Predictions of a model fitted to DFT for known or invented materials (not calculations)

compound, symmetry, functional, mean atomic volume [A^3/atom]
Y2Ni3CuHg2, Cmmm, ML-r²SCAN+rVV10, 17